ML estimates for real and hypothetical materials (not simulated directly):

Sc$_3$InMg$_2$S$_8$ in R$\bar{3}$m, (10$\bar{1}$1) surface plane / ML-r2SCAN / Cl adsorption energy (r2SCAN): -0.85 eV
Zr2NiAs in P21/m, (10-1) surface / ML-r2SCAN / H adsorption energy (r2SCAN): -0.86 eV
Ca$_8$B$_4$N$_6$F$_3$ in R$\bar{3}$m, (11$\bar{2}$0) surface plane / ML-RPBE / RPBE adsorption energy of N: -0.31 eV
Ru3CuAl4 in Im-3m, (111) surface / ML-RPBE / RPBE adsorption energy of O: -0.39 eV
Al$_2$InGaO$_6$ in P2$_1$/m, (100) surface plane / an ML model of the study of adsorption in HSE06+D4 (starting from r2SCAN's structures) / H* adsorption energy ΔE$_{ads}$ (hybrid DFT, HSE06+D4): 1.46 eV
Hf$_2$SiC in Cmcm, (010) surface plane / an ML model of the study of adsorption in HSE06+D4 (starting from r2SCAN's structures) / E$_{ads}$ of CO (HSE06+D4): -2.00 eV
La4GeSi3 in Pmm2, (110) surface / ML-RPBE / RPBE adsorption energy of H: -0.45 eV
InSr$_2$AgSe$_4$ in Cm, (010) surface plane / an ML model of the study of adsorption in HSE06 (starting from r2SCAN's structures) / HSE06 adsorption energy of CO: -0.40 eV
HfGaAl in Cmmm, (041) surface / ML-BEEF-vdW, on RPBE's structures / E$_{ads}$ of CO (BEEF-vdW): -1.51 eV
InNiSi$_2$ in P2$_1$/m, (111) surface plane / ML-RPBE / RPBE adsorption energy of O: -0.78 eV
Mn$_3$W$_3$S$_4$ in Amm2, (122) surface plane / ML-r2SCAN / H adsorption energy (r2SCAN): -0.58 eV
AlCu$_3$LiSbO$_6$ in P312, (0001) surface plane / an ML model of the study of adsorption in HSE06+D4 (starting from r2SCAN+rVV10's structures) / E$_{ads}$ of CO (HSE06+D4): -1.06 eV
SnNiZnO$_4$ in Pnma, (100) surface plane / an ML model of the study of adsorption in HSE06 (starting from r2SCAN's structures) / ΔE_N* (HSE06): 2.93 eV
Pt$_6$Y$_2$K in P$\bar{3}$m1, (11$\bar{2}$2) surface plane / ML-RPBE / RPBE adsorption energy of S: -2.05 eV
Er2CuGa in P21/m, (100) surface / ML-RPBE / RPBE adsorption energy of N: -1.50 eV
EuFe2Si2 in I4/mmm, (001) surface / ML-RPBE / RPBE adsorption energy of N: -0.44 eV
Sc$_3$Cu$_4$Cr in R$\bar{3}$m, (01$\bar{1}$8) surface plane / ML-r2SCAN / S adsorption energy (r2SCAN): -3.50 eV
SnPdMg$_3$ in Pmma, (001) surface plane / an ML model of the study of adsorption in HSE06+D4 (starting from r2SCAN's structures) / E$_{ads}$ of CO (HSE06+D4): -0.49 eV
Ag$_2$Ba$_2$Te$_3$ in C2/m, (10$\bar{1}$) surface plane / an ML model of the study of adsorption in HSE06+D4 (starting from r2SCAN's structures) / E$_{ads}$ of CO (HSE06+D4): -0.34 eV
NbTi$_8$ in C2/m, (110) surface plane / ML-r2SCAN / r2SCAN E$_{ad}$(OOH): 1.42 eV
Cu5Au3Se in Cmcm, (130) surface / ML-RPBE / RPBE adsorption energy of O: 1.32 eV
Y$_4$Ga$_2$Ni$_6$SbRh$_2$ in Cmmm, (041) surface plane / ML-RPBE / RPBE adsorption energy of O: -1.39 eV
Ti6AgHg(201) surface in Pm-3, #200 / an ML model of the study of adsorption in HSE06+D4 (starting from r2SCAN's structures) / E$_{ads}$ of COOH (HSE06+D4): -3.35 eV
TlCu$_2$Li in I4/mmm, (112) surface plane / ML-r2SCAN / r2SCAN E$_{ad}$(CO): -0.95 eV